Estimated by a model fitted to DFT

Q: What does estimated r2SCAN+rVV10 give for P-62m CaP(10-10) on Fm-3m BaO(100)?
A: The W_sep is 0.8 J/m^2.